- C8H10N2 (P21/c): ML-r2SCAN electronic polarisability 8.1 Å³ per formula unit
- Ba1 K2 O2 (R3̄m): ML-r2SCAN electronic polarisability 10.8 Å³ per formula unit
- GaPO4 (Pnma): ML-HSE06 electronic polarisability 5.97 Å³ per formula unit
- Rb4ZnAs2 (P1): ML-r²SCAN and r²SCAN+rVV10 electronic polarisability 37.5 Å³ per formula unit
- Li2Mg2Mo3O8 (Cm): ML-HSE06 electronic polarisability 21.0 Å³ per formula unit
- F8 Ge2 Ti1 (C2/c): ML-r²SCAN+U and HSE06 electronic polarisability 14.0 Å³ per formula unit
- Ag1 O3 Pt2 (P3̄m1): ML-r2SCAN electronic polarisability 15.1 Å³ per formula unit
- As1 Nb1 O5 (Pnma): ML-HSE06 electronic polarisability 12.1 Å³ per formula unit
- F1 K1 Mn1 O3 Se1 (P6̄c2): ML-HSE06 electronic polarisability 9.7 Å³ per formula unit
- Ag6Si2O7 (C2/m): ML-r²SCAN and HSE06 electronic polarisability 26.9 Å³ per formula unit
- Cr1 Nb1 O4 (C2/m): ML-r²SCAN+U and HSE06 electronic polarisability 9.6 Å³ per formula unit
- As1 Li1 Zn1 (P4/nmm): ML-HSE06 electronic polarisability 9.4 Å³ per formula unit
- H5 Mg1 Y1 (C2/c): ML-r2SCAN electronic polarisability 8.8 Å³ per formula unit
- Nd4Hf4GeSe4O12 (I4/mmm): ML-r2SCAN electronic polarisability 59.4 Å³ per formula unit
- Fe1 Mn1 O6 Y2 (P2₁/c): ML-HSE06 electronic polarisability 15.5 Å³ per formula unit
- In3 O6 Sc1 (R3̄): ML-HSE06 electronic polarisability 15.4 Å³ per formula unit
- H7 N2 Nb1 O5 V1 (P2₁): ML-r²SCAN+U+rVV10 and HSE06 electronic polarisability 14.8 Å³ per formula unit
- B1 F5 Ni1 (P1̄): ML-HSE06 electronic polarisability 5.00 Å³ per formula unit
- Ag2 P2 S8 Sn1 (P3̄): ML-HSE06 electronic polarisability 44.3 Å³ per formula unit
- Ba1 O12 Sr3 Zr4 (P4/mmm): ML-HSE06 electronic polarisability 34.0 Å³ per formula unit
- B1 I1 Mg2 N2 (C2/c): ML-HSE06 electronic polarisability 11.9 Å³ per formula unit
- F3 In1 (R3̄c): ML-HSE06 electronic polarisability 4.02 Å³ per formula unit
- Ba4 O10 Sn3 (I4/mmm): ML-r2SCAN electronic polarisability 31.8 Å³ per formula unit
- Ba1 Li1 Sb1 (Pnma): ML-r2SCAN electronic polarisability 15.9 Å³ per formula unit